Machine-learning estimates, not calculations

A nearest-neighbor pair of Hf at a B site and a B atom occupying a N site in h-BN was studied in ML-estimated HSE06, where its defect-pair binding energy for B_N(-1) + Hf_B(0) → B_N–Hf_B(-1) equals 2.95 eV.

Within estimated HSE06, a vacancy on the Si sublattice as a nearest neighbour of S occupying one Ge site in SiGe, ordered as zinc blende (the real alloy is random) (remark: shallow levels aren't counted) is found to have a distance of the 0/-1 level below the conduction band of 0.48 eV.

Within ML-estimated HSE06, a complex of the Lu_Ga substitutional defect and interstitial Ga at nearest-neighbour separation in wurtzite GaN (space group P63mc) is found to have a binding energy of the neutral pair of 0.39 eV.

Within ML-estimated HSE06, a complex of Ag in place of one Si atom and substitutional Se on the Si sublattice in diamond cubic Si is found to have a binding energy (positive if they attract) (between neutral defects) of 2.24 eV.